compound, symmetry, method, remark, result
"junction between GaSb and GaSb0.75As0.25, (001) orientation, at the in-plane lattice constant of GaP0.3125Sb0.6875", -, ML-HSE06 with spin–orbit coupling, this method failed a lab check, conduction band offset of GaAs0.25Sb0.75 with respect to GaSb -0.26 eV
melt-quenched amorphous 68HfO2·32BaO, -, ML-r²SCAN+rVV10, a learned potential made the glass, mass density (ρ) 7.75 g cm⁻³
K2Cd3SnAs4, Cm, ML-r²SCAN+rVV10, -, plasma energy 0.27 eV
Na3Cr(CO3)(PO4), "P2_1/m, monoclinic", ML-r²SCAN+U and HSE06, -, electronic dielectric constant 2.46
SrVF7, "P2_1/m, monoclinic", ML-r2SCAN, -, electronic dielectric constant 2.76
La4Ti6Cr3Ge3C9, "C2/m, monoclinic", ML-r2SCAN, -, E_form -0.61 eV/atom
Ba6As2PCl3, "C2/m, monoclinic", ML-HSE06, -, electronic dielectric constant 5.13
Pt3Sn(111) bonded to Si-ended X1 oxyorthosilicate-type La2SiO5(010), -, ML-r²SCAN+rVV10, this method failed a lab check, interfacial work of separation 0.90 J m-2
amorphous Ti42Ba32Sr26 oxide, -, ML-r²SCAN with HSE06's shift, a learned potential made the glass; this method failed a lab check, estimated Tauc optical gap 4.72 eV
melt-quenched amorphous Si0.82Y0.11Sr0.07O1.557N0.212, -, ML-r2SCAN, a learned potential made the glass, estimated E_g (with band tails) 3.91 eV
Cs2GaO4, Pnma, ML-r²SCAN+U and HSE06, -, static dielectric constant 7.4
ZrCuGe, "I4/mmm, tetragonal", "ML-r²SCAN, from the Fermi surface", -, average plasma frequency ω_p 4.11 eV